Estimated by a model fitted to DFT

When a hexagonal Nb2GaC(0001)/tetragonal CoSn2(101) stack is calculated with ML-r2SCAN+rVV10, the ideal work of separation is 3.43 J/m2. When Fm-3m Cu(100) on Pm-3m Ca3SnO(100) is calculated with ML-r2SCAN+rVV10 (remark: this method failed a lab check: work of separation), the ideal work of separation is 1.19 J/m2. When a cubic ZrRh3(100)/cubic Yb(100) stack is calculated with ML-r2SCAN+rVV10, the ideal work of separation is 3.3 J/m2. We ran ML-r2SCAN+rVV10 on Os(0001) in contact with tetragonal zirconia-type HfO2(001) (remark: this method failed a lab check: a work of adhesion's change between two substrates) and found that its ideal work of separation is 1.57 J/m2. When a cubic Ca(110)/cubic AlP(100) stack is calculated with ML-r2SCAN+rVV10 (remark: this method failed a lab check: work of separation), the ideal work of separation is 2.25 J/m2. We ran ML-r2SCAN+rVV10 on I-42d AgGaS2(101) on Pm-3m SrTiO3(110) and found that its ideal work of separation is 0.79 J/m2. When I-42d AgAlSe2(101) on I4/m Ga2Te5(121) is calculated with ML-r2SCAN+rVV10, the ideal work of separation is 0.52 J/m2. When a rhombohedral As(0001)/cubic RhSi(100) stack is calculated with ML-r2SCAN+rVV10, the ideal work of separation is 1.14 J/m2. When a 3C-Ag(111)/cubic ScSb(100) stack is calculated with ML-r2SCAN+rVV10, the ideal work of separation is 1.33 J/m2. When P63mc CdS(11-20) on P63mc MgTe(10-10) is calculated with ML-r2SCAN+rVV10, the ideal work of separation is 0.54 J/m2. When La(111) in contact with Pd2Si(0001) is calculated with ML-r2SCAN+rVV10 (remark: this method has passed no lab check, and failed one on pairs that react), the ideal work of separation is 3.05 J/m2. We ran ML-r2SCAN+rVV10 on a hexagonal LiO(0001)/sulvanite-type Cu3VSe4(110) stack and found that its ideal work of separation is 0.76 J/m2. When a cubic V3Ge(110)/cubic LuMg(111) stack is calculated with ML-r2SCAN+rVV10, the ideal work of separation is 3.29 J/m2. When a tetragonal MoO2(101)/monoclinic AlNbO4(20-1) stack is calculated with ML-r2SCAN+rVV10 (remark: this method failed a lab check: work of separation), the ideal work of separation is 1.12 J/m2. We ran ML-r2SCAN+rVV10 on a monoclinic Nb2Se(001)/rhombohedral MgAl2Se4(0001) stack (remark: this method failed a lab check: work of separation) and found that its ideal work of separation is 0.36 J/m2. We ran ML-r2SCAN+rVV10 on Os(0001) in contact with MoO3(100) (remark: this method failed a lab check: a work of adhesion's change between two substrates) and found that its ideal work of separation is 1.2 J/m2. We ran ML-r2SCAN+rVV10 on Sr(001) in contact with diamond-type C(111) (remark: this method failed its lab check) and found that its ideal work of separation is 1.25 J/m2. We ran ML-r2SCAN+rVV10 on Mg(0001) on V2O5(001) (shcherbinaite structure) (remark: this method failed a lab check: a work of adhesion's change between two substrates) and found that its ideal work of separation is 2.73 J/m2. We ran ML-r2SCAN+rVV10 on Pm-3n Nb3Pt(110) on P63/mmc Ti(0001) and found that its ideal work of separation is 4.86 J/m2. We ran ML-r2SCAN+rVV10 on a hexagonal VB2(10-11)/hexagonal close-packed Os(0001) stack and found that its ideal work of separation is 4.35 J/m2. We ran ML-r2SCAN+rVV10 on an orthorhombic SrCO3(101)/cubic RbI(100) stack and found that its ideal work of separation is 0.54 J/m2. When Pnnm NiSb2(010) on Pm-3m Ni3Ge(100) is calculated with ML-r2SCAN+rVV10, the ideal work of separation is 2.89 J/m2. When a bcc Cs(110)/body-centered cubic Mo(110) stack is calculated with ML-r2SCAN+rVV10, the ideal work of separation is 0.9 J/m2. When a cubic Laves phase YRh2(100)/cubic HfC(100) stack is calculated with ML-r2SCAN+rVV10, the ideal work of separation is 2.67 J/m2.